Surrogate-model predictions

| formula | functional | remark | result |
|---|---|---|---|
| Cmce KO(010) grown on Pm-3m Na3OCl(110) | estimated r2SCAN+rVV10 | - | work of separation (WoS) 0.85 J/m2 |
| I41md TaP(101) on P63/mmc MoSe2(0001) | estimated r2SCAN+rVV10 | this method failed a lab check: work of separation | work of separation (WoS) 0.47 J/m2 |
| Pbam Y4C5(110) on P4/nmm Ba2OTe(001) | estimated r2SCAN+rVV10 | this method failed a lab check: work of separation | work of separation (WoS) 0.63 J/m2 |
| Ia-3 Mg3P2(110) grown on Fm-3m PbS(110) | estimated r2SCAN+rVV10 | - | work of separation (WoS) 1.12 J/m2 |
| Pm-3n Mo3Ge(100) on P-3m1 Ge2As2Te5(0001) | estimated r2SCAN+rVV10 | this method failed a lab check: work of separation | work of separation (WoS) 2.4 J/m2 |
| Cmcm TiSi2(001) grown on R-3m Pt2Te3(0001) | estimated r2SCAN+rVV10 | - | work of separation (WoS) 0.89 J/m2 |
| Pm-3m VIr3(110) grown on Pm-3m LaZn(100) | estimated r2SCAN+rVV10 | - | work of separation (WoS) 4.39 J/m2 |
| I4/mcm TiSb2(110) grown on P-6m2 WC(10-11) | estimated r2SCAN+rVV10 | - | work of separation (WoS) 3.14 J/m2 |
| Fd-3m YRh2(100) grown on I-42d CuBSe2(101) | estimated r2SCAN+rVV10 | this method failed a lab check: work of separation | work of separation (WoS) 2.55 J/m2 |
| Ce(111) coating on SiO2(101) (α-cristobalite structure) | estimated r2SCAN+rVV10 | this method failed a lab check: a work of adhesion's change between two substrates | interfacial cleavage energy 0.6 J/m2 |
| Im-3m Li(110) grown on Pbam Y4C5(110) | estimated r2SCAN+rVV10 | - | work of separation (WoS) 1.44 J/m2 |
| I4_1/amd Sn(100) grown on F-43m ThNiSn(110) | estimated r2SCAN+rVV10 | this method failed a lab check: work of separation | work of separation (WoS) 1.77 J/m2 |